* SrPd(SeO3)2 (C2/c): ML-DFT-r2SCAN static dielectric constant 7.4
* a-Ti0.59Hf0.34Al0.07O1.965: ML-DFT-r2SCAN (remark: a learned potential made the glass) static dielectric constant 23.8
* (001)-oriented CuAl5 surface (I4/mcm, No. 140): ML-DFT-r2SCAN surface energy 1.05 J/m²
* Mg2Pd3Sb4 (P-43m, No. 215): ML-DFT-r2SCAN plasma frequency 4.52 eV
* ScY2Te3 (Immm): ML-r2SCAN+rVV10 plasma frequency 4.82 eV
* AgInSe2 (I-42d, No. 122), antisite indium on the selenium sublattice, in the growth limit that most favours this defect: ML-r2SCAN+rVV10 with HSE06 band edges (remark: further charges may be stable) formation energy with Fermi level in mid gap 2.36 eV
* AgAuS2 (P21/c, No. 14), neutral missing sulfur atom, sulfur-rich environment: ML-DFT-r2SCAN formation energy 1.10 eV
* SrCa2Te3 (P63/m, No. 176): ML-DFT-HSE06 predicted band gap 2.43 eV
* Amm2 BaTiO3(100) on R-3m LaCuO2(11-20), fit 2: ML-r2SCAN+rVV10 with HSE06 band edges valence offset (film less substrate) -1.23 eV
* K4Li6Ca10O15 (I4/mmm): ML-DFT-r2SCAN formation energy -2.54 eV per atom
* MgCu2(100) deposited on LaScO3(001): ML-r2SCAN+rVV10 (remark: this method failed a lab check) work of separation 1.56 J/m²
* a-In0.58Sn0.23Al0.1Si0.09O1.66: ML-DFT-r2SCAN (remark: a learned potential made the glass) static dielectric constant 14.0
* Zr5Si3(10-10)/Si3Ge(112) [diamond structure (110)]: ML-r2SCAN+rVV10 with HSE06 band edges (remark: this method failed a lab check) electron barrier 0.45 eV
* a-Ta0.81Sr0.19O2.215: ML-r2SCAN+rVV10 (remark: a learned potential made the glass) formation energy -3.12 eV/atom
* (100)-oriented V3Ni4Bi4 surface (Pm, No. 6): ML-RPBE adsorption energy of H by RPBE -0.18 eV
* Ba3Co3Mo3As4P2 (P4mm, No. 99): ML-DFT-r2SCAN shear modulus 41.1 GPa
* a-YSiOxNy (Y:Si = 57:43, O:N = 91:9): ML-DFT-r2SCAN (remark: a learned potential made the glass) predicted gap with tail states 3.97 eV
* (131)-oriented LiGa3P6 surface (Cmmm, No. 65): ML-DFT-r2SCAN surface energy 0.53 J/m²
* amorphous Sr60Si40 oxide: an ML model of a learned potential density 3.82 g/cm³
* a-Ta0.9Zr0.1O2.45 in contact with monolayer MoTe2: ML-r2SCAN with hybrid band edges (remark: a learned potential made the glass; this method failed a lab check) electron barrier 0.51 eV
* Au(111) on PtSi(111) (MnP structure): ML-r2SCAN+rVV10 (remark: this method failed a lab check) work of separation 2.25 J/m²
* a-Ti0.1Si0.11Sb0.06Te0.73: ML-r2SCAN+rVV10 (remark: a learned potential made the glass) density 5.14 g/cm³
* Sn (I41/amd), dilute Co solute: ML-DFT-r2SCAN heat of solution from its element 1.30 eV
* interface between TiAl(101) and B-terminated ZrB2(0001): ML-r2SCAN+rVV10 (remark: this method failed a lab check) work of separation 5.51 J/m²
* amorphous SiO2–HfO2 dielectric stack incorporating a layer of Ge–Hg–O with cation fractions of 50% Ge and 50% Hg: ML-DFT-r2SCAN (remark: a learned potential made the glass; this method failed a lab check; the HfO2 is largely crystalline) threshold shift -0.556 V
* CdS0.375Se0.625/In0.3125Al0.6875As0.5625Sb0.4375 on GaSb(001): ML-HSE06 + spin-orbit coupling (remark: this method failed a lab check) electron barrier from the first layer into the second 0.84 eV
* La4Sb2ScS (C2, No. 5): ML-r2SCAN+rVV10 shear modulus 31.1 GPa
* Mg2OS (Cmc21, No. 36), T = 300 K: ML-DFT-r2SCAN isotopically pure lattice thermal conductivity 9.0 W/(m K)
* (10-13)-oriented La2Ag3GeRh surface (P63/mmc, No. 194): ML-DFT-r2SCAN work function 3.32 eV
* Sr2ScGaS5 (Cmc21, No. 36), zinc-on-scandium substitution: ML-r2SCAN with HSE06 band edges (remark: further charges may be stable) transition level above valence band (+1/0) 0.56 eV
* Tl2Pa(OH)6·2H2O (P21/c, No. 14): ML-r2SCAN+rVV10 hole mass 5.7 m_e
* KBa2OsTc2O9 (I4/mmm, No. 139): ML-DFT-HSE06 predicted band gap 1.11 eV